Machine-learning estimates (not calculations):

According to ML-r2SCAN, V_O⁰ in trigonal Ba3SrNb2O9 in P-3m1, #164 (O-rich limit) has an E_f of 6.08 eV.

At the ML-r²SCAN+U level, V_B⁰ in rhombohedral YMn3(BO3)4 in R3, #146 (B-rich limit) shows an E_f of 7.70 eV.

At the ML-r2SCAN level, V_Pt⁰ in monoclinic Sm4Mg3Pt2 in P2/m, #10 (Pt-rich limit) shows an E_f of 3.09 eV.

According to ML-r2SCAN, V_S⁰ in monoclinic Sr2Cu2ThS5 in C2/m, #12 (S-rich limit) has an E_f of 3.71 eV.

At the ML-r2SCAN level, V_Zn⁰ in orthorhombic ZnRh5As2 in Immm, #71 (Zn-rich limit) shows an E_f of 2.10 eV.

At the ML-r²SCAN+rVV10 level, V_S⁰ in cubic Hg3BeS4 in P-43m, #215 (S-rich limit) shows an E_f of 1.37 eV.

At the ML-r2SCAN level, V_H⁰ in triclinic C13H18N6O in P-1, #2 (H-rich limit) shows an E_f of 1.75 eV.

At the ML-r2SCAN level, V_O⁰ in rhombohedral PdFe4Si3O14 in R-3m, #166 (O-rich limit) shows an E_f of 2.09 eV.

At the ML-r²SCAN+rVV10 level, V_Te⁰ in tetragonal Ag2CdGeTe4 in I-4, #82 (Te-rich limit) shows an E_f of 1.71 eV.

According to ML-r²SCAN+U, V_O⁰ in orthorhombic NiLaAlO4 in Imma, #74 (O-rich limit) has an E_f of 5.66 eV.

According to ML-r2SCAN, a neutral Rh vacancy in Zr4Ga3RhC3 in Cmcm (Rh-rich) has an E_f of 2.34 eV.

At the ML-r2SCAN level, V_Si⁰ in rhombohedral ordered TiGe0.25Si0.75 in R3, #146 (Si-rich limit) shows an E_f of 2.36 eV.

At the ML-r2SCAN level, V_Co⁰ in orthorhombic NbCoB3 in Cmcm, #63 (Co-rich limit) shows an E_f of 1.58 eV.

At the ML-r2SCAN level, V_Pt⁰ in tetragonal RhPt7Bi2Sb2 in I4/mmm, #139 (Pt-rich limit) shows an E_f of 0.70 eV.

According to ML-r2SCAN, Vac_V⁰ in orthorhombic Sr2VN3 in Cmce, #64 (V-rich limit) has an E_f of 8.15 eV.

At the ML-r2SCAN level, V_Si⁰ in hexagonal Ba2IrSi3 in P-62m, #189 (Si-rich limit) shows an E_f of 1.57 eV.

According to ML-r2SCAN, V_Ta⁰ in orthorhombic TaSbAs4O15 in P212121, #19 (Ta-rich limit) has an E_f of 16.12 eV.

According to ML-r2SCAN, Vac_O⁰ in rhombohedral Na3InV2O8 in R3, #146 (O-rich limit) has an E_f of 4.55 eV.

According to ML-r2SCAN, V_Ta⁰ in triclinic Ta2NbO8 in P-1, #2 (Ta-rich limit) has an E_f of 14.85 eV.

According to ML-r²SCAN+rVV10, V_O⁰ in orthorhombic Li2Te2O7 in Imma, #74 (O-rich limit) has an E_f of 1.77 eV.

At the ML-r2SCAN level, a neutral N vacancy in Ba5AuN in C2/c (N-rich) shows an E_f of 1.83 eV.

According to ML-r2SCAN, V_Ni⁰ in hexagonal LaNi3Ga2 in P6/mmm, #191 (Ni-rich limit) has an E_f of 0.95 eV.

According to ML-r2SCAN, V_Al⁰ in monoclinic TiAl2P in Cc, #9 (Al-rich limit) has an E_f of 1.02 eV.

At the ML-r2SCAN level, V_O⁰ in orthorhombic HfTa5O3 in Cmmm, #65 (O-rich limit) shows an E_f of 5.05 eV.

According to ML-r²SCAN+rVV10, V_S⁰ in orthorhombic Au2GeS3 in Cmc21, #36 (S-rich limit) has an E_f of 1.37 eV.

At the ML-r²SCAN+rVV10 level, V_S⁰ in trigonal Cd5Sn2TeS8 in P3m1, #156 (S-rich limit) shows an E_f of 1.30 eV.

According to ML-r²SCAN+rVV10, a neutral Si vacancy in CaMnSiS4 in P21 (Si-rich) has an E_f of 3.74 eV.

According to ML-r2SCAN, V_O⁰ in monoclinic IrPO6 in P21/c, #14 (O-rich limit) has an E_f of 1.29 eV.

At the ML-r²SCAN+rVV10 level, V_Te⁰ in monoclinic Cs3CeHo2Te6 in C2/m, #12 (Te-rich limit) shows an E_f of 4.38 eV.

At the ML-r2SCAN level, V_Bi⁰ in hexagonal BiTa7O19 in P-6c2, #188 (Bi-rich limit) shows an E_f of 7.07 eV.

According to ML-r2SCAN, V_Au⁰ in cubic YCu4Au in F-43m, #216 (Au-rich limit) has an E_f of 1.96 eV.

At the ML-r2SCAN level, a neutral Tl vacancy in TlAsF6 in R-3m (Tl-rich) shows an E_f of 4.85 eV.